Mg2Be8C5 in I4/mmm by ML-r²SCAN+rVV10 → compression modulus 169 GPa